amorphous 86.5ZnO·9.4SnO₂·4.2In₂O₃ by ML-r²SCAN with HSE06's shift (remark: a learned potential made the glass; this method failed a lab check) → n at 633 nm 2.106
amorphous Al₀.₈₈Sc₀.₁₂O₀.₉₆₅N₀.₃₅₇ by ML-r²SCAN with HSE06's shift (remark: a learned potential made the glass; this method failed a lab check) → n at 633 nm 1.851
amorphous 51.2ZnO-19Ga₂O₃-29.8GeO₂ (mol%) by ML-r²SCAN with HSE06's shift (remark: a learned potential made the glass; this method failed a lab check) → n at 633 nm 1.884
amorphous Hf91Mg6La3 oxide by ML-r²SCAN with HSE06's shift (remark: a learned potential made the glass; this method failed a lab check) → n at 633 nm 2.077
amorphous 58.1SiO₂-18.3CaO-16.1MgO-7.5B₂O₃ (mol%) by ML-r²SCAN with HSE06's shift (remark: a learned potential made the glass; this method failed a lab check) → n at 633 nm 1.558
amorphous Si₀.₇₄Mg₀.₂₁Zr₀.₀₅O₀.₅₀₄N₀.₈₅₈ by ML-r²SCAN with HSE06's shift (remark: a learned potential made the glass; this method failed a lab check) → n at 633 nm 1.912
amorphous 71.2ZnO-24.1GeO₂-4.7In₂O₃ (mol%) by ML-r²SCAN with HSE06's shift (remark: a learned potential made the glass; this method failed a lab check) → n at 633 nm 1.960
amorphous 81.7ZrO₂-18.3Ga₂O₃ (mol%) by ML-r²SCAN with HSE06's shift (remark: a learned potential made the glass; this method failed a lab check) → n at 633 nm 2.105
amorphous 78HfO₂-13P₂O₅-9TiO₂ (mol%) by ML-r²SCAN with HSE06's shift (remark: a learned potential made the glass; this method failed a lab check) → n at 633 nm 1.947
amorphous Y90Hf6Lu4 oxide by ML-r²SCAN with HSE06's shift (remark: a learned potential made the glass; this method failed a lab check) → n at 633 nm 1.992
amorphous 65GeO₂-35ZnO (mol%) by ML-r²SCAN with HSE06's shift (remark: a learned potential made the glass; this method failed a lab check) → n at 633 nm 1.802
amorphous 48.5ZrO₂-18.3La₂O₃-33.1MgO (mol%) by ML-r²SCAN with HSE06's shift (remark: a learned potential made the glass; this method failed a lab check) → n at 633 nm 2.042